{"formula": "monoclinic La4Ta2Ge3C3", "sg": "C2/c, monoclinic", "xc": "ML-r2SCAN", "ρλ product along the least favorable axis [×10⁻¹⁶ Ω m²]": 53}
{"formula": "monoclinic LaAg2Ru2", "sg": "C2/m, monoclinic", "xc": "ML-r2SCAN", "ρλ product along the least favorable axis [×10⁻¹⁶ Ω m²]": 36.9}
{"formula": "orthorhombic Ni4GaMg3", "sg": "Pmmm, orthorhombic", "xc": "ML-r2SCAN", "ρλ product along the least favorable axis [×10⁻¹⁶ Ω m²]": 13.6}
{"formula": "monoclinic La6Ir3In", "sg": "P21/m, monoclinic", "xc": "ML-r2SCAN", "ρλ product along the least favorable axis [×10⁻¹⁶ Ω m²]": 53}